These calculated values have been blurred a little, so none is exact

[approximate HSE06] monoclinic HfO2, first-neighbour pair formed by the H interstitial and a single H interstitial: binding energy (positive if they attract) (H_i(+1) + H_i(+1) → H_i–H_i(+2)) = -0.2 eV
[approximate HSE06] corundum (Al2O3), Ti on the Al site beside C replacing an O atom (remark: C_O–Ti_Al(+7) may not be converged; the host may rearrange around C_O–Ti_Al(+7); C_O(+6) may not be converged): energy lowering upon pairing, C_O(+6) + Ti_Al(+1) → C_O–Ti_Al(+7) = -2.64 eV